Estimates from a network trained on simulations for known or invented materials (not calculations).

According to ML-r2SCAN shifted to the HSE06 gap, orthorhombic H₂SiCO in Cmc2₁, orthorhombic has a RI at 589 nm of 1.69.
At the ML-r2SCAN shifted to the HSE06 gap with spin–orbit coupling level, SrPtO2 in Imma shows a RI at 589 nm of 2.46.
At the ML-r2SCAN+U shifted to the HSE06 gap level, Zn5Fe7Ni2O18 in Pna21 shows a RI at 589 nm of 2.30.
At the ML-r2SCAN shifted to the HSE06 gap with spin–orbit coupling level, LaY3Se6 in P21/m shows a RI at 589 nm of 2.95.
According to ML-r2SCAN shifted to the HSE06 gap, Li6ScTa2InO10 in P4/mmm has a RI at 589 nm of 2.27.
At the ML-r2SCAN+rVV10 shifted to the HSE06 gap level, triclinic C₁₂H₁₁N₃OS in P1̄, triclinic shows a RI at 589 nm of 1.93.
According to ML-r2SCAN+rVV10 shifted to the HSE06 gap, monoclinic Zr₂Ra₃Rb₂S₈ in P2₁/m, monoclinic has a RI at 589 nm of 2.32.
At the ML-r2SCAN+rVV10 shifted to the HSE06 gap level, triclinic In₅As₁₀Se₈S₁₂Cl₅ in P1̄, triclinic shows a RI at 589 nm of 2.92.
According to ML-r2SCAN+rVV10 shifted to the HSE06 gap, triclinic Sb₂S₄O₂ in P1̄, triclinic has a RI at 589 nm of 2.99.
At the ML-r2SCAN+rVV10 shifted to the HSE06 gap level, cubic Zn₃MgTe₄ in P4̄3m, cubic shows a RI at 589 nm of 2.87.
According to ML-r2SCAN+rVV10 shifted to the HSE06 gap, RbSc3In3Bi2Cl25 in P-1 has a RI at 589 nm of 1.92.
At the ML-r2SCAN+rVV10 shifted to the HSE06 gap level, trigonal InLiP₂Se₆ in P3̄1c, trigonal shows a RI at 589 nm of 3.01.